| compound | space group | theory | r2SCAN gap with the coupling [eV] |
|---|---|---|---|
| monoclinic C18H16FAlO | P21 | ML-r2SCAN with spin–orbit coupling | 2.81 |
| rhombohedral BaZrF6 | R-3m | ML-r2SCAN with spin–orbit coupling | 7.23 |
| C8H32Cl4O16P4 | P-1 | ML-r2SCAN with spin–orbit coupling | 6.20 |
| Ag2ZnGeTeSe3 | Cm | ML-r2SCAN with spin–orbit coupling | 0.06 |
| triclinic Cs2U3GaS2O15 | P-1 | ML-r2SCAN with spin–orbit coupling | 1.10 |
| hexagonal Ra3Ti3O6(BO3)2 | P-62m | ML-r2SCAN with spin–orbit coupling | 2.56 |
| RbSeO2F | P21/m | ML-r2SCAN with spin–orbit coupling | 3.86 |
| triclinic Rb13Hf9PaGa2S48 | P-1 | ML-r2SCAN with spin–orbit coupling | 1.88 |
| RbBa(SiO3)F | P-6m2 | ML-r2SCAN with spin–orbit coupling | 4.71 |
| monoclinic C4H18B2P2 | P21/c | ML-r2SCAN with spin–orbit coupling | 6.11 |
| C6H12N2P2 | P21/c | ML-r2SCAN with spin–orbit coupling | 3.54 |
| triclinic C10H11NiO4S | P-1 | ML-r2SCAN with spin–orbit coupling | 2.11 |
| tetragonal Hf2Pd2CuBi | I-42d | ML-r2SCAN with spin–orbit coupling | 0.19 |
| cubic MgHfIrAl | F-43m | ML-r2SCAN with spin–orbit coupling | 1.21 |
| CaThO3 | Pnma | ML-r2SCAN with spin–orbit coupling | 4.65 |
| rhombohedral Na2LiScBr6 | R3 | ML-r2SCAN with spin–orbit coupling | 3.55 |